Predictions of a model fitted to DFT for materials that may not exist (not first-principles results):

We ran ML-DFT (r2SCAN) on titanium diboride (TiB2) [P6/mmm] and found that its predicted band gap is 0.0 eV.